Crystal  Theory  Remark  Valence-band offset (first layer minus the second layer) [eV]
interface of InAlAs (In content 62.5%) with GaP, pseudomorphic on InP(001)  ML-HSE06 + spin-orbit coupling  this method failed a lab check  -0.1
In0.1875Al0.6875Ga0.125As/ZnSe0.6875Te0.3125 on GaAs(001)  ML-HSE06 + spin-orbit coupling  this method failed a lab check  0.1
interface of In0.8125Al0.1875As0.8125Sb0.1875 with ZnMgTe (Zn content 31.25%), pseudomorphic on In0.2Ga0.8As(001)  ML-HSE06 + spin-orbit coupling  this method failed a lab check  0.6
In0.625Ga0.375P/In0.8125Ga0.1875As0.75P0.25 on InAs(001)  ML-HSE06 + spin-orbit coupling  this method failed a lab check  -0.1
CdSe/In0.875Ga0.125As on CdSe(001)  ML-HSE06 + spin-orbit coupling  this method failed a lab check  -0.8
interface of InAs with Al0.75Ga0.25As0.4375Sb0.5625, pseudomorphic on GaAs(001)  ML-HSE06 + spin-orbit coupling  this method failed a lab check  -0.1
interface of InGaP (In content 25%) with In0.5Ga0.5As0.8125P0.1875, pseudomorphic on GaAs(001)  ML-HSE06 + spin-orbit coupling  this method failed a lab check  -0.5
interface of GaSb with InAlAs (In content 43.75%), pseudomorphic on GaSb(110)  ML-HSE06 + spin-orbit coupling  this method failed a lab check  0.8